Calculated results with some random noise added

Formula & Space group & Case & Theory & Remark & Result \\
\hline
wurtzite GaN & P63mc & first-neighbour pair formed by the S-on-N substitution and the Li-on-Ga substitution & approximate HSE06 & - & equilibrium binding energy at the valence band's top 0.91 eV \\
monoclinic HfO2 & - & Mg substituting for Hf next to Si in place of one Hf atom & approximate HSE06 & the host may rearrange around Mg_Hf–Si_Hf(0) & binding energy of the neutral pair 1.24 eV \\
diamond cubic Si & Fd-3m & As on Si's site next to Zn on Si's site & approximate HSE06 & - & energy released by the reaction As_Si(+1) + Zn_Si(0) → As_Si–Zn_Si(+1) 0.89 eV \\
wurtzite AlN & P63mc & Mg on Al's site next to a vacancy of N & approximate HSE06 & - & pair binding energy (Mg_Al(-1) + v_N(0) → Mg_Al–v_N(-1)) 0.41 eV \\